Calculated results with some random noise added

- wurtzite GaN, complex of a Mg atom occupying a Ga site and a Sc atom occupying a Ga site: approximate HSE06 E_B (neutral) -0.16 eV